ML estimates for materials that may not exist (not simulated directly).

Calculations on a neutral Ga vacancy in GaSi3C2 [P63/mmc] (Ga-rich) with ML-r2SCAN meta-GGA yield a formation energy of 1.32 eV.
Calculations on Cr on Ca's site in Ca2GaGeP [P21/m] (in the growth that favours it most) with ML-r2SCAN+rVV10 with HSE06 band edges (remark: further charges may be stable) yield a formation energy with Fermi level in mid gap of 1.69 eV.
Calculations on Nb3Cu on amorphous SiO2 with ML-r2SCAN meta-GGA (remark: a learned potential made the glass) yield a unrelaxed work of separation of 1.50 J/m².
With ML-r2SCAN+rVV10, we obtain for C20H18FeO [P21] a formation energy of -0.01 eV per atom.
With ML-r2SCAN meta-GGA, we obtain for ZrPd₂PtP [P4mm, no. 99] a formation energy of -0.87 eV per atom.
With ML-r2SCAN meta-GGA, we obtain for CaTmNb [P4/nmm, no. 129] (remark: 4f levels left out) an estimated band gap of 0.00 eV.
With ML-r2SCAN meta-GGA, we obtain for aluminum titanium oxide glass (Al₀.₇₆Ti₀.₂₄O₁.₆₂) (remark: a learned potential made the glass) a formation energy of -3.09 eV/atom.
Calculations on Nb₃Ag₂Si [Fd3̄m, no. 227] with ML-DFT (PBEsol) yield a bulk modulus of 169 GPa.